Neural-network predictions for materials that may not exist:

YIr₂/Si(111) metal-semiconductor junction
functional: ML-r2SCAN with HSE06 band edges
remark: this method failed a lab check
electron barrier: 0.54 eV

Cu2Sb on BeTe(001)
functional: ML-r2SCAN with HSE06 band edges
remark: this method failed a lab check
electron barrier: 1.90 eV

ZrMo₂/AlGaAs₂(001) metal-semiconductor junction
functional: ML-r2SCAN with HSE06 band edges
remark: this method failed a lab check
electron barrier: 0.74 eV

Sc₂Pt/SiGe(001) metal-semiconductor junction
functional: ML-r2SCAN with HSE06 band edges
remark: this method failed a lab check
electron barrier: 0.30 eV

LaPd₅/Ga₂AsSb(001) metal-semiconductor junction
functional: ML-r2SCAN with HSE06 band edges
remark: this method failed a lab check
electron barrier: 0.12 eV

CoZn₁₃/SiGe(001) metal-semiconductor junction
functional: ML-r2SCAN with HSE06 band edges
remark: this method failed a lab check
electron barrier: 0.70 eV

Ni₃Sn₄/N-terminated diamond(111) metal-semiconductor junction
functional: ML-r2SCAN with HSE06 band edges
remark: this method failed a lab check
electron barrier: 0.70 eV

Ta₂B/AlN(10-10) metal-semiconductor junction
functional: ML-r2SCAN with HSE06 band edges
remark: this method failed a lab check
electron barrier: 2.47 eV